At the ML-HSE06 hybrid DFT level, Na2TbCd2BiS6 (space group R3) (remark: 4f levels left out) shows a predicted bandgap energy of 2.72 eV.

At the ML-r2SCAN meta-GGA level, RuIr6Cu (space group P4/mmm) shows an enthalpy of formation of 0.04 eV per atom.